A neutral vacant Mg site (Va_{Mg}) in dimagnesium carbide (Fm-3m) (Mg-rich limit) was studied in ML-r2SCAN, where its formation energy equals 2.19 eV. Within ML-r2SCAN, a neutral vacant Fe site (Va_{Fe}) in PuFe2Sn2 (Amm2) (Fe-rich limit) is found to have a formation energy of 0.37 eV.